Approximate values: calculated results with some random noise added.

Density functional theory with approximate r2SCAN (Ansatz, on a learned potential's structure, mesh ang: 32) puts the segregation energy per point defect for a Σ13(320) grain boundary in Ir with Cl for its roomy atom at -3.32 eV.
According to approximate LDA (VASP, on a learned potential's structure, mesh ang: 32), the segregation energy per point defect for a Σ27(115) grain boundary in Cu with substitutional S at the loose site (2-fold supercell) equals about -0.19 eV.
Going by approximate DFT-r2SCAN, the segregation energy per point defect for a Σ11(113) grain boundary in Ir with substitutional S at the loose site should be about -1.3 eV.
As for a Σ5(310) grain boundary in W with O in hole 1, the segregation energy per point defect with approximate r2SCAN (Ansatz, relaxing) comes out at -3.96 eV.
Approximate r2SCAN (Ansatz, relaxing) | a (20-21) GB in Ru with O and B interstitials at sites 1 and 3, respectively, and O substituting for Ru at the expanded site | segregation energy per point defect | -1.7 eV
According to approximate DFT-r2SCAN, the segregation energy per point defect for a Σ5(210) grain boundary in Cu, second form, with C in hole 1, in a 2-fold cell equals -0.95 eV.
For the second variant of the (10-13) grain boundary in ruthenium with both its loosely packed atom and its tightly packed atom missing, we find the approximate r2SCAN (Ansatz, on a learned potential's structure, mesh ang: 32) segregation energy per point defect to be -0.7 eV.
Turning to Ir Σ11(113) with O_i at GB site 3, the approximate DFT-r2SCAN segregation energy per point defect amounts to -1.2 eV.
The predicted segregation energy per point defect for the Ru(10-13) GB with O_i at site 1, using approximate r2SCAN (VASP, on a learned potential's structure, cutoff ev: 450, mesh ang: 32, semicore: True), is about -0.96 eV.
If approximate LDA (VASP, on a learned potential's structure, mesh ang: 32) is used for the Mo Σ13(510) GB with interstitial O at site 1, the resulting segregation energy per point defect is -1.69 eV.
Going by approximate HSE06 (VASP, on a learned potential's structure, coarse mesh), the segregation energy per point defect for a (10-11) grain boundary in Ru with C at interstitial sites 1 and 3 should be -0.23 eV.
In this work, the segregation energy per point defect for Ir Σ11(113) with H_i at GB site 1 at the approximate r2SCAN (VASP, on a learned potential's structure, cutoff ev: 450, mesh ang: 32) level is -0.5 eV.
Our approximate LDA (VASP, on a learned potential's structure, mesh ang: 32) estimate of the segregation energy per point defect for a (10-11) grain boundary in Ru with S for its roomy atom is about -0.4 eV.
The value we adopt for the approximate LDA (Quantum ESPRESSO, on a learned potential's structure) segregation energy per point defect of the Σ5(310) GB of Mo co-doped with O and C at interstitial positions 1 and 3, respectively, with another C replacing Mo at the compressed site is about -1.8 eV.
What does approximate DFT-r2SCAN give for the segregation energy per point defect of the O-doped Rh Σ9(221) grain boundary (interstitial site 1)? -1.13 eV.
